Machine-learning estimates for possibly hypothetical materials

Within ML-r2SCAN meta-GGA, I4O20U3V2 (P-1) is found to have a r2SCAN-calculated gap in the absence of spin-orbit effects of 1.4 eV.
Ac2CdO2Sb2Sr (P-1) was studied in ML-r2SCAN meta-GGA, where its r2SCAN-calculated gap in the absence of spin-orbit effects equals 1.0 eV.
Cd2NaNb3O10 (P4/mmm) was studied in ML-r2SCAN meta-GGA, where its r2SCAN-calculated gap in the absence of spin-orbit effects equals 1.8 eV.
Within ML-r2SCAN meta-GGA, O5PTa (Pnma) is found to have a r2SCAN-calculated gap in the absence of spin-orbit effects of 3.6 eV.